formula, theory, remark, result
CaO(100)/SnS2(0001) junction, ML-r²SCAN+rVV10 with HSE06 band edges, -, band offset VBM(CaO) − VBM(SnS2) 1.2 eV
Mg3NF3(100)/Sr3P2O8(0001) junction, ML-r²SCAN+rVV10 with HSE06 band edges, -, band offset VBM(Mg3NF3) − VBM(Sr3P2O8) 1.4 eV
Fm-3m Mg2Si(110) on F-43m BP(100), ML-r²SCAN+rVV10 with HSE06 band edges, -, band offset VBM(Mg2Si) − VBM(BP) 0.5 eV
CdO(100)/CaTiO3(100) junction, ML-r²SCAN+rVV10 with HSE06 band edges, -, band offset VBM(CdO) − VBM(CaTiO3) 0.6 eV
Mg2NF(001)/MnS(100) junction, ML-r²SCAN+rVV10 with HSE06 band edges, -, band offset VBM(Mg2NF) − VBM(MnS) -1.2 eV
PbS(100)/Na2PtO2(001) junction, ML-r²SCAN+rVV10 with HSE06 band edges, -, band offset VBM(PbS) − VBM(Na2PtO2) 0.2 eV
PbSe(100)/zinc-blende BN(100) junction, ML-r²SCAN+rVV10 with HSE06 band edges, -, band offset VBM(PbSe) − VBM(BN) 1.6 eV
BaHfN2(001)/Sb2Te2Se(0001) junction, ML-r²SCAN+rVV10 with HSE06 band edges, -, band offset VBM(BaHfN2) − VBM(Sb2Te2Se) 0.2 eV
Si3Ge(112) [diamond structure (110)]/BeS(110) junction, ML-r²SCAN+rVV10 with HSE06 band edges, -, band offset VBM(Si3Ge) − VBM(BeS) 2.4 eV
Rb2Se3(010)/Nd2O3(0001) junction, ML-r²SCAN+rVV10 with HSE06 band edges, 4f levels left out, band offset VBM(Rb2Se3) − VBM(Nd2O3) 1.5 eV
BiGaO3(001)/Si(100) junction, ML-r²SCAN+rVV10 with HSE06 band edges, -, band offset VBM(BiGaO3) − VBM(Si) -2.0 eV
CaTa4O11(11-20)/Si(111) junction, ML-r²SCAN+rVV10 with HSE06 band edges, -, band offset VBM(CaTa4O11) − VBM(Si) -3.6 eV